Machine-learning estimates, not calculations

ML-estimated HSE06 predicts that a complex of Mn substituting for Ga and S replacing a N atom in wurtzite GaN (P63mc) has a complex binding energy for total charge +1 of 0.48 eV.

ML-HSE06 predicts that a nearest-neighbor pair of Te substituting for O and Fe replacing a Hf atom in baddeleyite-type HfO2 (remark: shallow levels aren't counted) has an energy of the +2/+1 transition below the conduction band bottom of 4.03 eV.

surrogate HSE06 predicts that gallium at a boron site paired with tungsten replacing a boron atom in BN (F-43m) (remark: shallow levels aren't counted) has an energy of the +3/+2 transition above the valence band top of 1.54 eV.

surrogate r2SCAN gives Co migration by the interstitial mechanism in GeO2 (P3121) (α-quartz, charge +1) a long-range migration barrier of 0.27 eV.